ordered Ga0.75Al0.25As (P-43m, No. 215), Mg at the Al position (Mg_Al) / ML-DD-RSH-CAM (remark: further charges may be stable) / acceptor ionization energy (0/−) 0.03 eV
AsK2Te2 (Pnma, No. 62) / ML-r2SCAN+rVV10 / predicted band-gap energy 1.18 eV
Mg5Zn6 (P3m1, No. 156) / ML-r2SCAN meta-GGA / ħω_p 5.45 eV
Ba3Ge4In2 (C2/m, No. 12) / ML-r2SCAN meta-GGA / ħω_p 1.37 eV
Al3MnRu2 (P-3m1, No. 164) / ML-r2SCAN meta-GGA / predicted band-gap energy 0.00 eV
MgS0.5625Se0.4375/GaAs0.3125Sb0.6875 on InP(001) / ML-HSE06 + SOC (remark: this method failed a lab check) / conduction-band offset (GaAs0.3125Sb0.6875 minus MgS0.5625Se0.4375) -0.45 eV
Bi(0001)/BN(0001) (layered boron nitride structure) stack / ML-r2SCAN+rVV10 with HSE06 band edges / n-type Schottky barrier height 2.93 eV
CaLu2O5Sr(102) surface (Pnc2, No. 30) / ML-r2SCAN meta-GGA / surface energy 1.23 J/m²
Ni2Ge (Pnma), (013) surface / ML-RPBE / RPBE adsorption energy of NH 0.41 eV
a-Mg0.7Al0.3O1.15/GaSb stack / ML-r2SCAN with hybrid band edges (remark: a learned potential made the glass; this method failed a lab check) / ΔEc (Mg0.7Al0.3O1.15 relative to GaSb) 2.05 eV
GaO36Rh17Sc6 (Cccm, No. 66) / ML-r2SCANh / predicted band-gap energy 2.19 eV
film of Pb3Ca on a-Al2O3, interfacial oxygen 7 nm⁻² / ML-r2SCAN meta-GGA (remark: a learned potential made the glass; this method failed a lab check) / gate electrode EWF 4.58 eV